Compound & Symmetry & System & Theory & Remark & Result \\
\hline
amorphous SiO$_{2}$/HfO$_{2}$ stack with an oxide layer whose cations are 50% gallium and 50% titanium & - & - & ML-r2SCAN & a learned potential made the glass; this method failed a lab check; the HfO2 is largely crystalline & threshold voltage shift 0.05 V \\
MnAs$_{4}$S$_{7}$ & C2/m & - & ML-r2SCAN+rVV10 & - & valence-band hole effective mass 1.3 m0 \\
bilayer Ca3Cu2O4I2 & - & - & ML-r2SCAN+rVV10 & this method failed a lab check & work of separation W$_{sep}$ 0.28 J/m2 \\
BiCu$_{2}$BaSb & P4/nmm & - & ML-r2SCAN+rVV10 & - & K$_{0}$ 64 GPa \\
BaIrMg4 & Pmma & - & ML-r2SCAN & - & shear modulus of elasticity 20 GPa \\
ordered In$_{0.5}$Ga$_{0.5}$HgPSe & Pm & Hg-site Cd & ML-r2SCAN+rVV10 with HSE06 band edges & further charges may be stable & (0/-) charge transition level above the VBM 1.0 eV \\
Al5Zr5N4 & P-3m1 & neutral N vacancy, N-rich & ML-PBEsol & - & E$_{f}$ 3.3 eV \\
ordered Zr$_{0.75}$Ti$_{0.25}$C (010) surface & Imma & - & ML-r2SCAN & - & work function 4.1 eV \\